Machine-learning estimates, not calculations

Ni (111)–Mo-terminated Mo₂B (001) interface by surrogate r2SCAN+rVV10 (remark: this method has passed no lab check, and failed one on pairs that react) -> work of separation 4.94 J/m²
film of Mo₂N (001) [I4₁/amd] on KSnAs (10-10) [P6₃mc] by surrogate r2SCAN+rVV10 (remark: this method failed a lab check: work of separation) -> work of separation 1.51 J/m²
film of Nb₂GaC (0001) [P6₃/mmc] on Cu₂MgSiSe₄ (110) [Pmn2₁] by surrogate r2SCAN+rVV10 (remark: this method failed a lab check: work of separation) -> work of separation 2.44 J/m²
P63/mmc Tm(0001) on Pm-3m HfIr3(111) by surrogate r2SCAN+rVV10 -> work of separation 4.28 J/m²